Predictions of a model fitted to DFT for real and hypothetical materials (not calculations).

When Sr2Pd3Sn4 (I4/mmm) is calculated with ML-r²SCAN+rVV10, the interband ε2 (3 eV) is 6.6.

We ran ML-DFT (r2SCAN) on Mg3Pt12Sn (P4/mmm) and found that its interband ε2 (3 eV) is 14.

When AuPtAgSb (F-43m) is calculated with ML-DFT (r2SCAN), the interband ε2 (3 eV) is 15.

We ran ML-DFT (r2SCAN) on Au2MoSn (P4/mmm) and found that its interband ε2 (3 eV) is 20.

When Ta4Mn3Os (Pmmm) is calculated with ML-DFT (r2SCAN), the interband ε2 (3 eV) is 29.

When Rh7ZnSb2As2 (I4/mmm) is calculated with ML-DFT (r2SCAN), the interband ε2 (3 eV) is 12.

When Ca6La15Sc4Au5 (R-3c) is calculated with ML-DFT (r2SCAN), the interband ε2 (3 eV) is 6.5.

We ran ML-DFT (r2SCAN) on SrLu2 (C2/m) and found that its interband ε2 (3 eV) is 7.5.

When La2Pt3Si5 (C2/c) is calculated with ML-DFT (r2SCAN), the interband ε2 (3 eV) is 14.

We ran ML-DFT (r2SCAN) on Zr8CdIn3CuNi3 (Cmcm) and found that its interband ε2 (3 eV) is 15.

We ran ML-DFT (r2SCAN) on ZrNbCo (Ima2) and found that its interband ε2 (3 eV) is 20.

We ran ML-r²SCAN+rVV10 on Y5Nb4Cu2Bi4Se13 (C2/m) and found that its interband ε2 (3 eV) is 11.

We ran ML-DFT (r2SCAN) on Nb2PdTa9 (P4/mmm) and found that its interband ε2 (3 eV) is 15.

We ran ML-DFT (r2SCAN) on LaNd7Te16 (Pnma) and found that its interband ε2 (3 eV) is 12.

We ran ML-r²SCAN+rVV10 on EuLa3S4 (Pm-3m) and found that its interband ε2 (3 eV) is 1.7.

When MgPt6In (P4/mmm) is calculated with ML-DFT (r2SCAN), the interband ε2 (3 eV) is 13.